Provenance: each value below was estimated by a machine-learned model emulating the named method, and none was calculated or measured. Some random noise has been added.

For boron at an interstitial site attached to a monovacancy with one Sb substituted in its first shell in diamond-cubic Ge (Fd-3m), we find the ML-HSE interstitial trapping energy (energy before capture minus energy after, neutral charge states throughout) to be 5.17 eV.
The value we adopt for the ML-r²SCAN impurity-modified work of separation of the Ga(010)/SiC(11-20) (4H structure) interface with 11.2 atoms/nm² of hydrogen (remark: not checked against measurements) is 0.89 J/m².
The value we adopt for the ML-r²SCAN segregation energy (dopant energy at the best interface site minus that inside the semiconductor) of antimony substituting for Si in the interfacial region of VRh (relaxed from COD 1523175)/Si(100) (remark: an idealized interface) is about -1.2 eV.
Within the ML-r²SCAN approximation, the interface segregation energy for the LaRh2/SiGe(100) heterointerface hosting an extra ruthenium atom between lattice sites (remark: an idealized interface) takes the value -2.3 eV.
The ML-HSE result for the pair binding energy (neutral pair from neutral constituents, energy released on pairing) of Ba on W's site next to Ru on W's site in 2H-WSe2 (P63/mmc) is 1.5 eV.
Checked the ML-r²SCAN+rVV10 relaxed work of separation (cost per unit area of detaching the film, with the impurity on the more favourable face) for the W(110)/ZrC(001) (rock salt structure) interface after the addition of 0.67 ML of chlorine (remark: this method has passed no lab check, and failed one on pairs that react) and got 0.75 J/m².
For a system consisting of an interface between Y2In and Si(100) containing a substitutional tin atom (remark: an idealized interface), the ML-r²SCAN segregation energy (dopant energy at the best interface site minus that inside the semiconductor) is about -0.2 eV.
The entry for the v_P–F_P complex in ZB indium monophosphide records the ML-HSE binding energy (positive if they attract) (between neutral defects) as 1.5 eV.
Based on ML-HSE, the interstitial detachment energy (cost of moving the added interstitial far from the cluster, all species neutral) for the complex formed when interstitial vanadium joins a vacancy with two C on neighbouring lattice sites in α-Ge is estimated at 4.7 eV.
For reference, the ML-HSE trap binding energy (last interstitial only, all species neutral, positive if trapped) for a monovacancy with four Se substituted in its first shell in diamond-cubic Ge (Fd-3m) after capturing interstitial aluminum is 1.53 eV.
The ML-HSE functional places the binding energy Eb (> 0 is attractive) for neutral defects for the complex formed by Nb incorporated on the Ge sublattice and Sb incorporated on the Si sublattice (Nb_Ge–Sb_Si) in zinc-blende Si0.5Ge0.5 (alloy with ordered site occupancy) at 1.1 eV.
The ML-r²SCAN+rVV10 work of separation for the Au(001)/Ni2B(112) (CuAl2 structure) boundary decorated with 9.4 atoms/nm² of chlorine (remark: this method has passed no lab check, and failed one on pairs that react) is about 0.9 J/m².
Next is TiO2(110) (rutile structure) covered first with 2.6 atoms/nm² of aluminum and then with Ru(0001) (remark: not checked against measurements), where ML-r²SCAN puts the separation energy per unit area (after relaxation, impurity kept on the side that minimizes the energy) at about 1.13 J/m².
[ML-HSE] The sequential binding energy (energy with which the preformed neutral cluster holds one further neutral interstitial) for interstitial hydrogen bound to a monovacancy with one Se substituted in its first shell in diamond-cubic Ge is about 2.1 eV.
For the dopant segregation energy of substitutional selenium at the plane of contact between PdCu3 (relaxed from COD 5910109) and SiGe(110) (remark: an idealized interface), ML-r²SCAN yields -2.1 eV.
What does ML-HSE give for the association energy (neutral pair from neutral constituents, energy cost of separating the pair) of interstitial Au next to interstitial Ru in diamond-cubic Ge (Fd-3m)? about 1.3 eV.
The short answer is that the ML-r²SCAN dopant segregation energy (positive if the dopant prefers the semiconductor interior to every interface site) for the cobalt interstitial at the Lu (hcp)/Si(100) interface (remark: an idealized interface) is -1.98 eV.
Here the incremental binding energy (separate cluster and interstitial minus the combined complex, all neutral) for diamond cubic Si (Fd-3m) containing the N_i defect attached to a single Ga2V defect is given by ML-HSE as about 4.19 eV.
